Crystal  Method  Remark  Interface separation energy [J m-2]
cubic MgAl₂O₄(110) on a cubic CdSe(110) substrate  ML-r²SCAN+rVV10  this method failed a lab check  0.74
perovskite SrBiO₃(010) on a cubic Cu₃NbS₄(100) substrate  ML-r²SCAN+rVV10  this method failed a lab check  0.93
tetragonal MnAl(001) on a γ-Li₃PO₄(101) substrate  ML-r²SCAN+rVV10  this method failed a lab check  0.70
tetragonal Ni₃P(100) on a La₂MoO₆(120) (Pca2₁) substrate  ML-r²SCAN+rVV10  this method failed a lab check  1.28
monoclinic TiS₃(001) on a cubic Co₂MnSi(110) substrate  ML-r²SCAN+rVV10  this method failed a lab check  1.65
Fdd2 Au2O3(100) on P63/mmc Zr2N2S(0001)  ML-r²SCAN+rVV10  this method failed a lab check  2.18
4H SiC(0001)B on a monoclinic Cu₂SnS₃(010) substrate  ML-r²SCAN+rVV10  this method failed a lab check  2.42
Fm-3m Cu(100) on R-3c TeO3(0001)  ML-r²SCAN+rVV10  this method failed a lab check  3.46
A15 Nb₃Au(100) on a cubic Ag₃PO₄(110) substrate  ML-r²SCAN+rVV10  this method failed a lab check  3.31
fcc Rh(110) on a trigonal CaMg₂N₂(0001) substrate  ML-r²SCAN+rVV10  this method failed a lab check  2.12
cubic Fe₃O₄(111) on a tetragonal ZrO₂(101) substrate  ML-r²SCAN+rVV10  this method failed a lab check  1.66
MAX-phase Ti₂AlN(0001) on a rhombohedral ZnTiO₃(0001) substrate  ML-r²SCAN+rVV10  this method failed a lab check  2.56
tetragonal NbAs(001) on a cation-ordered rock-salt Li₃NbO₄(100) substrate  ML-r²SCAN+rVV10  this method failed a lab check  1.65
cubic InAs(110) on a tetragonal ZnSnAs₂(110) substrate  ML-r²SCAN+rVV10  this method failed a lab check  1.44
Pm-3m TbHg(110) on Im-3m Nb(100), fit 4  ML-r²SCAN+rVV10  this method failed a lab check  2.74
fcc Ac(110) on a L12 NbRh₃(100) substrate  ML-r²SCAN+rVV10  this method failed a lab check  3.33